Estimates from a network trained on simulations for materials that may not exist (not first-principles results):

With ML-HSE06 + SOC, we obtain for Al0.25Ga0.75As0.75Sb0.25/In0.1875Al0.8125As0.6875Sb0.3125, strained to InAs (110) (remark: this method failed a lab check) an electron barrier from the first layer into the second of 0.65 eV.